Task: estimate the ML-DFT (r2SCAN) result for Hf7Mn6BiPd2Ru3 (I4/mmm, #139).
Answer: Drude plasma energy (maximum over directions) 3.00 eV